# Properties predicted by machine learning for known or invented materials (not simulated directly)

| crystal | space group | theory | predicted band gap [eV] |
|---|---|---|---|
| Ba9Hf3TiCoO18 | P-1, triclinic | ML-HSE06 | 3.66 |